Estimates, from a fitted model

For each compound: ML-estimated bandgap [eV]; ML-estimated average atomic volume [Å³]
SnSbSe3 0.91 27.2
Sb3KS5 1.85 26.4
Hg2Ga6H6N9Cl 2.67 12.27
Mg3Sb1.5Bi0.441Cr0.049Te0.01 0.46 26.1
Ba0.9Sr0.1PrCuS3 2.22 23.9
Pb0.99In0.01S 0.45 26.1
BaLi2SiS4 4.22 21.6
YHO2 5.80 11.12
tetragonal CdSiAg2Se4 (#82) 1.98 25.0
Ba0.2Eu0.8ErCuS3 1.94 21.6
Sr0.6Ba0.4La2Ti3O10 3.45 12.61
Al0.9Mn0.1N 5.06 10.83
CdCoTcO4 1.62 12.11
tetragonal ScTeBiS2 (#129) 0.53 26.0
NaGeAuSe3 1.86 25.6
Ru0.94Mn0.06Ge 0.20 14.33